Formula, Theory, Free energy change per solute atom on segregation from the bulk to grain boundaries [eV]
Tl in Mo at 600 K, ML-DFT (r2SCAN), -1.36
Zr in the Rh matrix (T = 500 K), ML-DFT (r2SCAN), -0.58
Mn in W at 850 K, ML-DFT (r2SCAN), -0.62
As in the W matrix (T = 600 K), ML-DFT (r2SCAN), -1.87
In in the Mo matrix (T = 700 K), ML-DFT (r2SCAN), -0.91
O in the Rh matrix (T = 450 K), ML-DFT (r2SCAN), -1.21
Mo in the Ti matrix (T = 800 K), ML-DFT (r2SCAN), -0.41
Mn in the Co matrix (T = 750 K), ML-DFT (r2SCAN), -0.25
palladium in hexagonal close-packed cobalt at 450 K, ML-DFT (r2SCAN), -0.26
Ca in Ni at 700 K, ML-DFT (r2SCAN), -1.60
Zr in Mo at 400 K, ML-DFT (r2SCAN), -0.67
Co in the Ru matrix (T = 500 K), ML-DFT (r2SCAN), -0.33
Hg in the Co matrix (T = 600 K), ML-DFT (r2SCAN), -0.71
Ga in the Ag matrix (T = 650 K), ML-DFT (r2SCAN), -0.19
Ni in the Ta matrix (T = 550 K), ML-DFT (r2SCAN), -1.31
Sb in the Rh matrix (T = 900 K), ML-DFT (r2SCAN), -0.64
Ba in the W matrix (T = 550 K), ML-DFT (r2SCAN), -3.08
Re in the Cu matrix (T = 450 K), ML-DFT (r2SCAN), -0.27
Cd in the Cu matrix (T = 500 K), ML-DFT (r2SCAN), -0.51
Pd in the Ta matrix (T = 500 K), ML-DFT (r2SCAN), -0.55
Sb in Ni at 750 K, ML-DFT (r2SCAN), -0.73
Re in the Cu matrix (T = 750 K), ML-DFT (r2SCAN), -0.26
Au in the Ti matrix (T = 400 K), ML-DFT (r2SCAN), -0.36
Cl in the Ta matrix (T = 500 K), ML-DFT (r2SCAN), -1.94